ML-r²SCAN predicts that AlSb in contact with amorphous ZrO₂ (remark: a learned potential made the glass) has a work per unit area to separate the interface without relaxation of 1.94 J/m2.

ML-r²SCAN predicts that La₃Ni in contact with amorphous HfO₂ (remark: a learned potential made the glass) has a work per unit area to separate the interface without relaxation of 3.13 J/m2.

ML-r²SCAN gives Co3Cu on amorphous SiO2 (remark: a learned potential made the glass) a work per unit area to separate the interface without relaxation of 0.72 J/m2.

ML-r²SCAN gives crystalline Cr₃Zr in contact with amorphous Al₂O₃ (remark: a learned potential made the glass) a work per unit area to separate the interface without relaxation of 3.63 J/m2.

ML-r²SCAN gives Re in contact with amorphous SiO₂ (remark: a learned potential made the glass) a work per unit area to separate the interface without relaxation of 1.35 J/m2.

ML-r²SCAN predicts that crystalline PtC in contact with amorphous Al₂O₃ (remark: a learned potential made the glass) has a work per unit area to separate the interface without relaxation of 1.48 J/m2.

ML-r²SCAN predicts that Al₃W in contact with amorphous HfO₂ (remark: a learned potential made the glass) has a work per unit area to separate the interface without relaxation of 1.91 J/m2.

ML-r²SCAN predicts that Hf₃Al in contact with amorphous SiO₂ (remark: a learned potential made the glass) has a work per unit area to separate the interface without relaxation of 2.62 J/m2.

ML-r²SCAN predicts that Ba₃In in contact with amorphous ZrO₂ (remark: a learned potential made the glass) has a work per unit area to separate the interface without relaxation of 2.79 J/m2.

ML-r²SCAN gives TaLu in contact with amorphous ZrO₂ (remark: a learned potential made the glass) a work per unit area to separate the interface without relaxation of 4.31 J/m2.

ML-r²SCAN gives crystalline AgCu in contact with amorphous HfO₂ (remark: a learned potential made the glass) a work per unit area to separate the interface without relaxation of 0.61 J/m2.

ML-r²SCAN predicts that Ga₃Zr in contact with amorphous HfO₂ (remark: a learned potential made the glass) has a work per unit area to separate the interface without relaxation of 1.15 J/m2.

ML-r²SCAN predicts that crystalline Hf₃Zn in contact with amorphous Al₂O₃, with 4.5 O/nm² at the interface (remark: a learned potential made the glass) has a work per unit area to separate the interface without relaxation of 3.03 J/m2.

ML-r²SCAN predicts that CrRu in contact with amorphous HfO₂ (remark: a learned potential made the glass) has a work per unit area to separate the interface without relaxation of 2.57 J/m2.

ML-r²SCAN gives Sn₃Sc in contact with amorphous HfO₂ (remark: a learned potential made the glass) a work per unit area to separate the interface without relaxation of 1.68 J/m2.

ML-r²SCAN predicts that crystalline Nb₃MoN₄ in contact with amorphous HfO₂, with 7 O/nm² at the interface (remark: a learned potential made the glass) has a work per unit area to separate the interface without relaxation of 4.05 J/m2.

ML-r²SCAN predicts that Al₃Ir in contact with amorphous ZrO₂, with 7 O/nm² at the interface (remark: a learned potential made the glass) has a work per unit area to separate the interface without relaxation of 3.32 J/m2.

ML-r²SCAN predicts that AgAu in contact with amorphous Al₂O₃ (remark: a learned potential made the glass) has a work per unit area to separate the interface without relaxation of 0.59 J/m2.

ML-r²SCAN predicts that largely disordered PbTi in contact with amorphous ZrO₂ (remark: a learned potential made the glass) has a work per unit area to separate the interface without relaxation of 1.92 J/m2.

ML-r²SCAN predicts that crystalline MoNbN₂ in contact with amorphous Al₂O₃ (remark: a learned potential made the glass) has a work per unit area to separate the interface without relaxation of 1.61 J/m2.

ML-r²SCAN gives Ag3Zr on amorphous Al2O3 (remark: a learned potential made the glass) a work per unit area to separate the interface without relaxation of 0.94 J/m2.

ML-r²SCAN predicts that GaAu in contact with amorphous HfO₂ (remark: a learned potential made the glass) has a work per unit area to separate the interface without relaxation of 1.02 J/m2.

ML-r²SCAN gives BiMo in contact with amorphous HfSiO₄ (remark: a learned potential made the glass) a work per unit area to separate the interface without relaxation of 0.13 J/m2.

ML-r²SCAN gives CoNb on amorphous HfO2 with 7 O/nm² between them (remark: a learned potential made the glass) a work per unit area to separate the interface without relaxation of 3.04 J/m2.

ML-r²SCAN gives largely disordered NiPb in contact with amorphous HfSiO₄ (remark: a learned potential made the glass) a work per unit area to separate the interface without relaxation of 0.23 J/m2.

ML-r²SCAN predicts that AuCu in contact with amorphous ZrO₂, with 7 O/nm² at the interface (remark: a learned potential made the glass) has a work per unit area to separate the interface without relaxation of 2.90 J/m2.

ML-r²SCAN predicts that largely disordered Hf₃Ni in contact with amorphous HfO₂ (remark: a learned potential made the glass) has a work per unit area to separate the interface without relaxation of 4.12 J/m2.

ML-r²SCAN predicts that crystalline Au₃Mo in contact with amorphous Al₂O₃, with 4.5 O/nm² at the interface (remark: a learned potential made the glass) has a work per unit area to separate the interface without relaxation of 1.99 J/m2.

ML-r²SCAN gives Mo₃Pd in contact with amorphous HfSiO₄ (remark: a learned potential made the glass) a work per unit area to separate the interface without relaxation of 1.25 J/m2.

ML-r²SCAN predicts that Os₃Sn in contact with amorphous HfO₂ (remark: a learned potential made the glass) has a work per unit area to separate the interface without relaxation of 0.55 J/m2.

ML-r²SCAN gives WNb in contact with amorphous HfO₂ (remark: a learned potential made the glass) a work per unit area to separate the interface without relaxation of 3.03 J/m2.

ML-r²SCAN gives La3Mg on amorphous Al2O3 (remark: a learned potential made the glass) a work per unit area to separate the interface without relaxation of 2.93 J/m2.